Ca2Ta2O7 (110) on a Na2S (110) substrate | ML-r2SCAN+rVV10 with HSE06 band edges | valence-band offset (Ca2Ta2O7 minus Na2S): -0.38 eV